Machine-learning estimates, not calculations

HfO$_2$ (space group Pca2$_1$, no. 29), F–La defect pair (F$_{O}$–La$_{Hf}$) | estimated HSE06 hybrid DFT | binding energy E$_b$ (F$_{O}$[+] + La$_{Hf}$[-] -> (F$_{O}$–La$_{Hf}$)[0], positive = bound): 0.44 eV